crystal; space group; functional; remark; ω_max(Γ) [cm-1]
AgGeF3; P3; ML-r2SCAN+rVV10; without LO-TO splitting; 547
orthorhombic RbCa23Zr3TaO32; Fmm2; ML-r2SCANh; without LO-TO splitting; 663